Within ML-r2SCAN+U+rVV10, FeSeF [P21, no. 4] is found to have a gap to the next-higher conduction band in the same spin channel of 0.04 eV.
NiRu63 [Fmm2] was studied in ML-r2SCAN, where its elastic stiffness constant C44 equals 197.2 GPa.